Estimates for ideal, clean interfaces

formula  method  remark  ideal work of separation [J m⁻²]
film of Sn(110) on Cu2SnS3(010)  ML-estimated r2SCAN+rVV10  this method failed a lab check: work of separation  1.04